Machine-learning estimates, not calculations

rutile SnO2 (space group P42/mnm), F substituting for O beside Be on the Sn site; surrogate HSE06; binding energy for Be_Sn(+1) + F_O(+1) → Be_Sn–F_O(+2): 0.43 eV
zinc-blende SiGe, extra O atom between lattice sites as a nearest neighbour of Na substituting for Si, an ordered alloy; ML-estimated HSE06; Fermi-level-dependent binding energy at mid-gap: 0.81 eV
α-Al2O3, Sc on Al's site next to interstitial F; ML-estimated HSE06; binding energy (positive if they attract) (Sc_Al(0) + F_i(+1) → Sc_Al–F_i(+1)): 0.62 eV
monoclinic HfO2, complex of interstitial H and an extra Mn atom between lattice sites at nearest-neighbour separation; estimated HSE06; charge-neutral pair binding energy: 2.13 eV
beta-Ga2O3, complex of La on the Ga site and a Cr interstitial; ML-HSE06; pair binding energy at total charge +3: 0.08 eV
wurtzite GaN (space group P63mc), Hf on Ga's site next to interstitial N; estimated HSE06 (remark: shallow levels aren't counted); (+2/+1) level measured from the valence band maximum: 0.93 eV
wurtzite BeO, nearest-neighbour pair of Li on the Be sublattice and P substituting for O; ML-HSE06; neutral binding energy: 3.21 eV
Si2N2O, Sn_i in the +2 charge state, orthorhombic; estimated HSE06; migration barrier: 0.95 eV
quartz-type GeO2, one N atom in place of a host O atom paired with Mg substituting for Ge at nearest-neighbour distance; ML-predicted HSE06; binding energy evaluated at mid-gap: 1.72 eV
A-type La2O3, nearest-neighbour pair of substitutional S on the O site and the H_i defect; ML-predicted HSE06 (remark: shallow levels aren't counted); transition level above valence band (+3/+1): 1.83 eV
monoclinic ZrO2 (space group P21/c), Zr_O substitutional defect next to an interstitial Cr atom; ML-predicted HSE06 (remark: shallow levels aren't counted); transition level for 0/-1 relative to the VBM: 4.61 eV
h-BN (space group P63/mmc), nearest-neighbour pair of the Cu-on-B substitution and Mo occupying one B site; surrogate HSE06 (remark: shallow levels aren't counted); +1/0 ionization level above the VBM: 1.78 eV
diamond cubic Si, nearest-neighbor pair of an extra, interstitial silicon atom and interstitial copper; ML-predicted HSE06; pair binding energy for a Fermi level at the conduction band's bottom: 1.59 eV
ZnO (space group P63mc), Br_O with a neighbouring V_O [+1], wurtzite; surrogate r2SCAN; migration barrier: 2.63 eV
zinc-blende ZnSe, Sb_i carrying total charge +3; surrogate r2SCAN; migration barrier: 1.15 eV
wurtzite AlN (space group P63mc), substitutional N on the Al site and Cl on the N sublattice on neighbouring sites; surrogate HSE06; energy released by the reaction Cl_N(+2) + N_Al(-1) → Cl_N–N_Al(+1): 3.26 eV
cubic Sc2O3 (space group Ia-3), C occupying one O site and Fe occupying one Sc site on neighbouring sites; surrogate HSE06 (remark: shallow levels aren't counted); -2/-3 thermodynamic level (from VBM): 4.29 eV
zircon, ZrSiO4, interstitial N atom in the -1 charge state; ML-predicted r2SCAN; diffusion barrier: 1.29 eV
crystalline InGaZnO4, with Ga and Zn ordered in rows, germanium substituting for indium beside a beryllium atom occupying an indium site; ML-HSE06 (remark: shallow levels aren't counted); location of ε(+2/+1) above the valence band edge: 0.16 eV
zinc-blende GaP, first-neighbour pair formed by one K atom in an interstitial position and substitutional Ti on the Ga site; surrogate HSE06; binding energy for E_F pinned at mid-gap: 0.2 eV
quartz (SiO2) (space group P3221), Be on Si's site next to F on O's site; ML-predicted HSE06; pair binding energy for a Fermi level at the valence band's top: 1.3 eV
β-Si3N4, first-neighbour pair formed by the Al-on-Si substitution and Zn at a site normally held by Si; surrogate HSE06; pair binding energy (Al_Si(0) + Zn_Si(0) + h⁺ → Al_Si–Zn_Si(+1)): 0.4 eV
2H-WS2 (space group P63/mmc), Se on S's site next to Y on W's site; ML-estimated HSE06 (remark: shallow levels aren't counted); thermodynamic charge transition level (-1/-2) from the valence band: 0.74 eV
bixbyite In2O3, Be_In-N_O complex; ML-estimated HSE06 (remark: shallow levels aren't counted); ε(+2/+1) above the valence band maximum: 2.01 eV
4H-SiC, C at a site normally held by Si paired with Sn at a site normally held by Si at nearest-neighbour distance; ML-estimated HSE06; binding energy (positive if they attract) (Fermi level at the valence band's top): 0.19 eV
Y2O3, W atom at an interstitial site, q = 0, bixbyite; surrogate r2SCAN; migration enthalpy: 1.78 eV
zinc-blende InP (space group F-43m), nearest-neighbour pair of Re on the In sublattice and a single H interstitial; ML-HSE06 (remark: shallow levels aren't counted); transition level above valence band (+3/+2): 0.17 eV
C (space group Fd-3m), O_i^0, diamond-cubic; ML-r2SCAN; activation energy for migration: 3.6 eV
romarchite (SnO), Si on Sn's site next to Sn on O's site; ML-HSE06 (remark: shallow levels aren't counted); position of the +2/0 level above the VBM: 0.48 eV
rock-salt MgO, first-neighbour pair formed by C at a site normally held by Mg and S occupying one O site; ML-HSE06; pair binding energy (C_Mg(0) + S_O(0) → C_Mg–S_O(0)): 1.76 eV
2H-WSe2 (space group P63/mmc), Cd on W's site next to W on Se's site; estimated HSE06; neutral complex dissociation energy: 0.47 eV
germanium, Zn on Ge's site next to Zn on Ge's site; estimated HSE06; binding energy for all-neutral constituents: -0.11 eV